# ML estimates for known or invented materials

At the ML-DFT (r2SCAN) level, the (100) ZrGeO$_4$ surface [Cmmm] shows a predicted E$_g$,surf of 2.33 eV. According to ML-DFT (r2SCAN), YSr$_4$O$_5$ [I4/m] has a magnetic moment per atom of 0.000 Bohr magnetons per atom. At the ML-r2SCAN and HSE06 level, Gd$_2$S$_4$O$_{15}$ [P2$_1$/c] shows a frequency of the most intense IR-active phonon of 1171 cm⁻¹. According to ML-DFT (r2SCAN), Sr$_2$IrBa [Cmcm] has a hydrostatic bulk modulus of 20 GPa. At the ML-DFT (r2SCAN) level, MoZn$_3$YP$_7$O$_{25}$ [P2$_1$2$_1$2$_1$] shows a hole effective mass along c of 18.3 m0. At the ML-r2SCAN+rVV10 shifted to the HSE06 gap level, GdGeTe$_3$ [R$\bar{3}$] shows an optical constant n at 589 nm of 3.73. According to ML-DFT (r2SCAN), Au$_7$Pd$_5$Sr [Imm2] has a small-sphere absorption in water over the 400–700 nm range of 20.1 μm²/μm³. At the ML-HSE06+SOC level, the junction between Ge$_{0.21875}$Si$_{0.78125}$ and Si$_{0.8125}$Ge$_{0.125}$Sn$_{0.0625}$, (001) orientation, at the in-plane lattice constant of Si shows a predicted band gap E$_g$ of the second layer of 0.74 eV.